# Estimates from a network trained on simulations for known or invented materials

LaAg7F9 (I422, No. 97) / ML-DFT-r2SCAN / lowest bare plasma energy over all polarisations 0.76 eV
Y3Mg3Pd2Au (P-62m, No. 189) / ML-DFT-r2SCAN / T_Debye 210 K
C15H10Br4N2 (P-1) / ML-DFT-r2SCAN / electronic band gap at the r2SCAN level without SOC 2.96 eV
PaAgScP3 (P21/m, No. 11) / ML-DFT-r2SCAN / birefringence δ 0.403
K2PbBe2F8 (R-3m) / ML-DFT-r2SCAN / energy separation to the next conduction band 0.63 eV
Rb2HgCl2F2 (I4/mmm, No. 139), T = 300 K / ML-r²SCAN+rVV10 / κL,c 0.93 W/mK
VCo2Cu4 (Immm) / ML-DFT-r2SCAN / imaginary dielectric function ε2 (interband only) at 1 eV 46.8
ScY2 (C2/m, No. 12) / ML-DFT-r2SCAN / σ_abs/V for a small spherical nanoparticle in water at λ = 700–1350 nm 5.64 μm²/μm³
Nd3ScCo4Si5 (P63/mmc, No. 194) / ML-DFT-r2SCAN (remark: 4f moments left out) / net magnetization 0.008 T
MgZn2-type TbRe2 / ML-DFT-r2SCAN / bulk modulus −V(∂P/∂V) 213 GPa
CsRbGeAsAu3 (P-1) / ML-r²SCAN+SOC / conduction-band spin splitting 0.0 meV
HfBi4 (I-42m, No. 121) / ML-r²SCAN+rVV10 / predicted SOC-corrected band gap 0.00 eV